Estimates, from a fitted model

For each compound: ML-estimated Debye temperature [K]; ML-estimated enthalpy of formation from the elements [eV/at.]; ML-estimated Hill shear modulus [GPa]; ML-estimated elastic modulus E [GPa]
FeC2O2N2 is 354 -0.57 20.2 52
Ni0.85V2Se3.4O0.6 is 272 -0.92 36.6 94
Ba2NaN2 is 202 -0.50 16.7 43.1
SnLuAl2 is 296 -0.45 42.6 108
Mn4AuLu (space group F-43m) is 291 -0.22 58 146
Cr0.91Fe0.09 is 580 0.08 111 284
Al2Mo3S is 376 -0.41 82 215
Cr13Sc is 564 0.05 97 247
Ni0.4Pd0.6As is 275 -0.39 43.3 122
Cu5Si2O7 is 377 -1.63 33.1 89
Fe8Nd21Sb7C12 is 260 -0.64 39.7 103
Sc2Br is 287 -1.13 28.6 75
MnSiSc0.6Lu0.4 (space group Pnma) is 410 -0.66 71 175
BaSi2Ir2 is 282 -0.85 61 150
Bi6Eu6S17 is 215 -1.27 25.2 64
chromium(VI) fluoride (CrF6) is 226 -2.03 7.7 19.0